Learned estimates of DFT results for real and hypothetical materials (not calculations).

Calculations on TlSn2Br5 (space group I4/mcm) with ML-r2SCAN yield an E<sub>form</sub> of -0.88 eV per atom.